Estimated by a model fitted to DFT

Within ML-predicted r²SCAN+rVV10, a Pnma PtSi(101)/P-4m2 CdZnTe2(100) [zincblende (110)] stack (remark: this method failed a lab check: work of separation) is found to have a work of separation of 1.11 J/m².

an I4/mmm TiAl3(001)/Pm-3m NdZn(110) stack was studied in ML-predicted r²SCAN+rVV10, where its work of separation equals 2.52 J/m².